Approximate values: calculated results with some random noise added.

For Pnnm CuSe2(010) on I-42m Cu2HgGeS4(110) (remark: this method failed a lab check: a barrier's change between two metals on one substrate), the electron injection barrier expected from approximate r2SCAN+rVV10 with HSE06 band edges is about 0.49 eV.
The approximate r2SCAN with HSE06 band edges number for the electron injection barrier of the NiSi2/GaP(110) metal-semiconductor junction (remark: this method failed a lab check: a barrier's change between two contacts on one III–V crystal; this method failed a lab check: a barrier's change between two nitrides or other such compounds on Si or Ge) is about 1.1 eV.
Modelling the Ti2AlC/InAlP2(001) metal-semiconductor junction (remark: this method failed a lab check: a barrier's change between two contacts on one III–V crystal; this method failed a lab check: a barrier's change between two nitrides or other such compounds on Si or Ge) with approximate r2SCAN with HSE06 band edges, one finds that the electron injection barrier is 0.96 eV.
We report the approximate r2SCAN with HSE06 band edges electron injection barrier for the Co/ZnTe(001) metal-semiconductor junction (remark: this method failed a lab check: a barrier's change between two contacts on one III–V crystal; this method failed a lab check: a barrier's change between two nitrides or other such compounds on Si or Ge) as 1.69 eV.
